formula & space group & functional & result \\
\hline
Bi$_{3}$Ni$_{4}$As & P$\bar{6}$m2, no. 187 & ML-r²SCAN & reflectance at 450 nm 52.1 % \\
Na$_{2}$Mo$_{3}$O$_{12}$Te & P6$_{3}$, no. 173 & ML-r²SCAN & maximum harvesting FOM (e$_{31}$,f)²/(ε_0ε_r) 5.53 GPa \\